- Zr24GeO47 (P1): ML-r²SCAN electronic polarisability 76 Å³ per formula unit
- Y2NbTlO6 (P21/c): ML-HSE06 electronic polarisability 19.0 Å³ per formula unit
- Mg4BeSe5 (I-4): ML-r²SCAN+rVV10 and PBEsol electronic polarisability 31.8 Å³ per formula unit
- CsUO2(NO3)3 (R-3c): ML-HSE06 electronic polarisability 19.6 Å³ per formula unit
- Na2RhTeO6 (R3): ML-HSE06 electronic polarisability 14.8 Å³ per formula unit
- NiVTcO7 (P-3): ML-r²SCAN+U and HSE06 electronic polarisability 15.7 Å³ per formula unit
- NiZnV4O12 (P1): ML-HSE06 electronic polarisability 28.5 Å³ per formula unit
- La2Mg3Zn2Ge3O14 (Pm): ML-HSE06 electronic polarisability 32.0 Å³ per formula unit
- RaSr2GaO4F (C2/m): ML-r²SCAN electronic polarisability 15.6 Å³ per formula unit
- K4Fe2TeW3O17 (C2/c): ML-r²SCAN electronic polarisability 40.9 Å³ per formula unit
- NaSr6O6F (R-3): ML-PBEsol+U electronic polarisability 27.2 Å³ per formula unit
- Bi5Ru2O12 (C2/m): ML-r²SCAN and PBEsol+U electronic polarisability 51.7 Å³ per formula unit
- NaGaAg2S2O5 (P21/c): ML-HSE06 electronic polarisability 17.6 Å³ per formula unit
- H4OF11 (P1): ML-r²SCAN+U and HSE06 electronic polarisability 11.9 Å³ per formula unit
- Sr2VO4I (Pbcm): ML-HSE06 electronic polarisability 16.9 Å³ per formula unit
- YWO4Cl (P-1): ML-HSE06 electronic polarisability 12.3 Å³ per formula unit